Estimated by a model fitted to DFT

ML-predicted DFT-HSE06 gives the H interstitial complexed with Ag at the Si position in alpha-quartz SiO2 (remark: shallow levels aren't counted) a (0/−) CTL above the VBM of 2.16 eV.